Properties predicted by machine learning for possibly hypothetical materials:

ML-DFT (r2SCAN) gives Mg₄AlGaAu₁₀ [P6̄m2, #187] an unscreened plasma energy of the conduction electrons of 6.01 eV.
ML-DFT (r2SCAN) gives MgAu₅Sr [P4/mmm, #123] an imaginary relative permittivity (2nk) at 633 nm of 11.5.
ML-r2SCAN with HSE06 band edges gives the Si_In defect in Sc₃InS₆ [R3, #146] (defect formation energy minimized over growth conditions) (remark: further charges may be stable) a formation energy (charge 0, Fermi level at VBM) of 1.49 eV.
ML-DFT (r2SCAN) gives Nb₄CN₃ [R3̄m, #166] an interband contribution to ε_2 at 2 eV of 10.7.
ML-r2SCAN+rVV10 gives the neutral V_La defect in La₃AlN [Pm3̄m, #221] (lanthanum-rich environment) an energy of formation with atoms fixed at their unrelaxed positions of 3.05 eV.
ML-DFT (r2SCAN) gives Ta₉Zn₁₈Tc₉Ag₄Mo₄ [P4/mmm, #123] a reflectivity at the dip of 54.5 %.
ML-r2SCAN+rVV10 gives H-B-Co-Ca glass (28 at.% B, 26 at.% Co and 17 at.% Ca, balance H, 2.696 g/cc) (remark: a learned potential made the glass) a mean bond length of 2.089 Å.
ML-r2SCAN+rVV10 gives N₂SSe₂ [C2/m, #12] a single-crystal elastic constant C12 of 9 GPa.
ML-DFT (r2SCAN) gives ZnNi₄CuAl₂ [P4/mmm, #123] a R(550 nm) of 55.9 %.
ML-DFT (r2SCAN) predicts that GePtBa₂ [Fm3̄m, #225] has an estimated SOC-corrected band gap of 0.00 eV.
ML-hybrid DFT (HSE06) predicts that Mn₂La₃IrS₈ [P4₃32, #212] has an estimated direct band gap of 1.89 eV.
ML-hybrid DFT (HSE06) predicts that YAuO2 [P63/mmc] has an estimated SOC-corrected band gap of 3.41 eV.
ML-DFT (r2SCAN) predicts that Ca₂Ta₂ZnCr₃B [Pm, #6] has a R(450 nm) of 50.2 %.
ML-DFT (r2SCAN) predicts that GaHf2N3 [P-3m1] has an estimated SOC-corrected band gap of 0.08 eV.
ML-r2SCAN+rVV10 predicts that Li₂Ca₄Zn₂AgI₁₅ [P3̄1m, #162] has a hole effective mass along the c axis of 2.96 m0.
ML-r2SCAN+rVV10 predicts that Ag2PTe2 [R-3m] has a lowest plasmon energy of 13.9 eV.